# Predictions of a model fitted to DFT for possibly hypothetical materials (not simulated directly)

We ran ML-r2SCAN on the Sc impurity in Co at T = 850 K and found that its free energy of segregation to grain boundaries is -0.77 eV. We ran ML-r2SCAN on the Rh impurity in Cu at T = 650 K and found that its free energy of segregation to grain boundaries is -0.13 eV.